Surrogate-model predictions

Calculations on Fm-3m YH2(111) on P63mc GaN(0001)B with ML-estimated r²SCAN+rVV10 (remark: this method failed a lab check: work of separation) yield a separation work of 2.33 J m⁻².
With ML-estimated r²SCAN+rVV10, we obtain for the hexagonal Tc(10-10)/tetragonal ZrSiO<sub>4</sub>(110) interface (remark: this method failed a lab check: work of separation) a separation work of 1.14 J m⁻².
Calculations on the cubic Ca(110)/W(111) (Im-3m) interface with ML-estimated r²SCAN+rVV10 yield a separation work of 2.41 J m⁻².
Calculations on the hexagonal WS<sub>2</sub>(0001)/cubic CdF<sub>2</sub>(111) interface with ML-estimated r²SCAN+rVV10 yield a separation work of 0.27 J m⁻².
With ML-estimated r²SCAN+rVV10, we obtain for P63/mmc ScTe(10-10) on Fd-3m Ge(111) (remark: this method failed a lab check: work of separation) a separation work of 1.02 J m⁻².
Calculations on the hexagonal NbAu<sub>2</sub>(10-10)/hexagonal Tm(10-10) interface with ML-estimated r²SCAN+rVV10 yield a separation work of 3.84 J m⁻².
With ML-estimated r²SCAN+rVV10, we obtain for the hexagonal TaSi<sub>2</sub>(10-11)/cubic Mo(110) interface a separation work of 4.33 J m⁻².
Calculations on the tetragonal ThOS(001)/monoclinic Ba<sub>2</sub>Bi<sub>2</sub>O<sub>5</sub>(100) interface with ML-estimated r²SCAN+rVV10 yield a separation work of 0.69 J m⁻².
With ML-estimated r²SCAN+rVV10, we obtain for P6/mmm LaCu2(10-10) on R-3m NaRhO2(10-14) (remark: this method failed a lab check: work of separation) a separation work of 2.6 J m⁻².
Calculations on Ni(111) on a rock salt-type KBr(110) substrate with ML-estimated r²SCAN+rVV10 (remark: this method failed a lab check: a work of adhesion's change between two substrates) yield an ideal work of separation (W<sub>sep</sub>) of 0.52 J m⁻².
With ML-estimated r²SCAN+rVV10, we obtain for the cubic CdO(100)/cubic C(111) interface a separation work of 1.66 J m⁻².
Calculations on the hexagonal MoP(10-11)/tetragonal Ta<sub>2</sub>Se(001) interface with ML-estimated r²SCAN+rVV10 yield a separation work of 1.11 J m⁻².
Calculations on Ce(001) on TiO2-ended BaTiO3(001) (cubic perovskite structure) with ML-estimated r²SCAN+rVV10 (remark: this method failed a lab check: a work of adhesion's change between two substrates) yield an ideal work of separation (W<sub>sep</sub>) of 2.84 J m⁻².
With ML-estimated r²SCAN+rVV10, we obtain for the cubic YSe(100)/cubic GdSb(100) interface a separation work of 1.24 J m⁻².
With ML-estimated r²SCAN+rVV10, we obtain for the trigonal SrMg<sub>2</sub>N<sub>2</sub>(0001)/orthorhombic InS(101) interface a separation work of 1.17 J m⁻².
Calculations on the rhombohedral BaTiF<sub>6</sub>(11-20)/tetragonal SnO(001) interface with ML-estimated r²SCAN+rVV10 yield a separation work of 0.21 J m⁻².